Rough figures, taken from calculations and perturbed at random

Crystal; Space group; Case; Theory; Remark; Result
α-quartz SiO2; -; single C atom replacing Si with the C-on-Si substitution as its nearest neighbour; approximate HSE06; C_Si–C_Si(0) may not be converged; transition level above valence band (+1/0) 2.51 eV
silicon; -; N on Si's site next to S on Si's site; approximate HSE06; -; location of ε(+1/0) above the valence band edge 1.17 eV
polar orthorhombic HfO2; -; Sc on Hf's site next to Ta on Hf's site; approximate HSE06; "some electrons of Sc_Hf–Ta_Hf(-6) may be the host's own; Sc_Hf–Ta_Hf(-6) may not be converged; some electrons of Sc_Hf–Ta_Hf(-8) may be the host's own; Sc_Hf–Ta_Hf(-8) may not be converged"; energy of the -6/-8 transition above the valence band top 5.97 eV
wurtzite GaN; -; C on the N site next to a Ga interstitial; approximate HSE06; -; energy of the +2/0 transition above the valence band top 2.26 eV
wurtzite AlN; -; interstitial hydrogen beside hafnium on the aluminum site; approximate HSE06; -; ε(0/-1) referenced to the valence band edge 5.54 eV
HfSiO4; I41/amd; Al on Si's site; approximate HSE06; -; transition level above valence band (+1/0) -0.25 eV
α-Al2O3; -; Zr_Al substitutional defect immediately neighbouring substitutional Cl on the O site; approximate HSE06; "Cl_O–Zr_Al(-1) has rearranged away from the named sites; the host may rearrange around Cl_O–Zr_Al(-1)"; ε(0/-1) − E_V 7.25 eV
CaF2; Fm-3m; complex of lanthanum substituting for calcium and a vacancy on the calcium site; approximate HSE06; -; ε(0/-1) referenced to the valence band edge 0.95 eV